These calculated values have been blurred a little, so none is exact

approximate HSE06 gives the Hf-Ge pair (Hf_Y–Ge_Y) in cubic yttrium oxide (space group Ia-3) (remark: some electrons of Ge_Y(-2) may be the host's own) a binding energy (positive if they attract) (Ge_Y(-2) + Hf_Y(0) → Ge_Y–Hf_Y(-2)) of 1.11 eV. approximate HSE06 predicts that the N-C pair (N_i–C_Si) in 4H-silicon carbide (space group P6_3mc) (remark: the host may rearrange around C_Si–N_i(+3); C_Si–N_i can rearrange into a lower defect; N_i can rearrange into a lower defect) has a binding energy (positive if they attract) (Fermi level at the valence band's top) of 2.94 eV. approximate HSE06 predicts that the H-F pair (H_i–F_O) in HZO (space group Pc) (alloy in an ordered configuration) has a binding energy (positive if they attract) (F_O(+1) + H_i(+1) → F_O–H_i(+2)) of -0.51 eV. approximate HSE06 gives the C-Bi pair (C_Si–Bi_Si) in diamond cubic silicon (space group Fd-3m) a binding energy (positive if they attract) (Bi_Si(+1) + C_Si(0) → Bi_Si–C_Si(+1)) of -0.08 eV. approximate HSE06 predicts that the Hf-Hf pair (Hf_Ge–Hf_Ge) in alpha-quartz germanium dioxide has a binding energy (positive if they attract) (Hf_Ge(0) + Hf_Ge(+1) → Hf_Ge–Hf_Ge(+1)) of 0.36 eV. approximate HSE06 gives the vacancy-Se pair (V_S–Se_S) in 2H-molybdenum disulfide (space group P6_3/mmc) a binding energy (positive if they attract) (Fermi level at the valence band's top) of -0.32 eV. approximate HSE06 predicts that the Ga-B pair (Ga_Si–B_Si) in zincblende SiGe (alloy in an ordered configuration) (remark: B_Si–Ga_Si(-2) can rearrange into a lower defect; B_Si(-1) can rearrange into a lower defect) has a binding energy (positive if they attract) (Fermi level at the valence band's top) of -0.45 eV. approximate HSE06 predicts that the La-F pair (La_Hf–F_O) in ferroelectric orthorhombic hafnium oxide (remark: the host may rearrange around F_O–La_Hf(+2); the host may rearrange around La_Hf(+1)) has a binding energy (positive if they attract) (F_O(+1) + La_Hf(+1) → F_O–La_Hf(+2)) of 0.12 eV. approximate HSE06 predicts that S on C's site next to S on C's site in C (space group Fd-3m) has a binding energy (positive if they attract) (S_C(+1) + S_C(+1) → S_C–S_C(+2)) of 0.23 eV. approximate HSE06 gives an oxygen divacancy (V_O–V_O) in hafnium silicate (space group I4_1/amd) a binding energy (positive if they attract) (v_O(0) + v_O(+2) → v_O–v_O(+2)) of 0.92 eV. approximate HSE06 gives Hf on In's site next to interstitial F in bixbyite In2O3 (space group Ia-3) (remark: Hf_In–F_i can rearrange into a lower defect; F_i can rearrange into a lower defect) a binding energy (positive if they attract) (Hf_In(+1) + F_i(-1) → Hf_In–F_i(0)) of 0.85 eV. approximate HSE06 gives the vacancy-Zn pair (V_O–Zn_Sn) in cassiterite (tin dioxide) a binding energy (positive if they attract) (Zn_Sn(-1) + v_O(+2) → Zn_Sn–v_O(+1)) of 1.91 eV. approximate HSE06 gives Cd on Ga's site next to Cd on Ga's site in wurtzite GaN (space group P63mc) a binding energy (positive if they attract) (Cd_Ga(0) + Cd_Ga(0) → Cd_Ga–Cd_Ga(0)) of 0.17 eV. approximate HSE06 predicts that the C-Be pair (C_O–Be_Ga) in monoclinic gallium oxide (remark: the host may rearrange around C_O(+2)) has a binding energy (positive if they attract) (Be_Ga(-1) + C_O(+2) → Be_Ga–C_O(+1)) of 1.36 eV. approximate HSE06 predicts that the Sb-P pair (Sb_Ge–P_Ge) in germanium-I has a binding energy (positive if they attract) (Fermi level at mid-gap) of -0.63 eV. approximate HSE06 predicts that a zirconium–oxygen divacancy (V_Zr–V_O) in zircon-type ZrSiO4 (remark: the host may rearrange around v_Zr(0)) has a binding energy (positive if they attract) (between neutral defects) of 6.58 eV.